{"formula": "YPd3/4H-SiC(000-1)", "xc": "ML-r2SCAN meta-GGA", "interface energy [J/m²]": 1.23}
{"formula": "D03 copper(I) antimonide", "xc": "ML-r²SCAN+rVV10", "predicted band gap [eV]": 0.00}